Fe2GaGe (I4/mmm); ML-r2SCAN; ratio of absorption cross-section to particle volume for a small sphere suspended in water at wavelengths of 400 to 700 nm 13.1 μm²/μm³
CuMn3Ga4 (C2/m); ML-r2SCAN; ratio of absorption cross-section to particle volume for a small sphere suspended in water at wavelengths of 400 to 700 nm 13.5 μm²/μm³